Y2PtAuAl4 [Amm2]; ML-DFT (r2SCAN); 11 component of the elastic stiffness tensor in Voigt notation: 177 GPa
SrCaSb2PbSe [Imm2], at 300 K; ML-r2SCAN+rVV10; median relaxation time of heat-carrying phonons: 6.7 ps
Ac2Ti5V2O18 [C2/m, no. 12], temp. 300 K; ML-DFT (r2SCAN); upper cut-off frequency enclosing 50% of the integrated spectral thermal conductivity κ(ω): 66.4 1/cm
K2BaF6 [P-3m1]; ML-r2SCAN+U; vibrational Helmholtz free energy at 100 K: 27.7 meV/atom
NdGa2Al4 [Pnma, no. 62]; ML-DFT (r2SCAN); mean imaginary dielectric constant ε₂ due to interband transitions at wavelengths of 800 to 2500 nm: 65.0
InMo3Se3 [P63/m, no. 176]; ML-DFT (r2SCAN); vibrational Helmholtz free energy at 298 K: -34 meV/atom
KAg2Bi2 [P21/m, no. 11]; ML-r2SCAN+rVV10; DOS(EF): 0.320 per eV per atom
ZrGaAl2 [P4/mmm, no. 123]; ML-DFT (r2SCAN); R(650 nm): 52.3 %
HfPd2In [Cmcm, no. 63]; ML-DFT (r2SCAN); mean imaginary dielectric constant ε₂ due to interband transitions at wavelengths of 800 to 2500 nm: 27.8
C30H18N4O6 [P-3m1, no. 164]; ML-r2SCAN+rVV10; vibrational Helmholtz free energy at 100 K: 198.8 meV/atom
AgVWO6 [P-31c, no. 163]; ML-r2SCAN+U shifted to the HSE06 gap; no(589 nm): 3.64
Zr3Si2H8N10 [Pm, no. 6]; ML-r2SCAN, of the electrons alone, at long wavelengths; birefringence magnitude: 0.215
Ti2Mo3 [R-3m, no. 166]; ML-DFT (r2SCAN); mean atomic volume: 15.9 A^3/atom
Ca7NiIr2S12 [R32, no. 155], temp. 300 K; ML-r2SCAN+U; upper cut-off frequency enclosing 50% of the integrated spectral thermal conductivity κ(ω): 43.9 1/cm
Tl2Sc2SiS6 [C2/m, no. 12]; ML-r2SCAN+rVV10 shifted to the HSE06 gap; ideal solar cell efficiency for a 0.5 μm thick absorber with direct absorption only: 6.2 %
ZrLaNb [I4/mmm, no. 139]; ML-DFT (r2SCAN); density of states at the Fermi level with spin-orbit coupling: 1.19 per eV per atom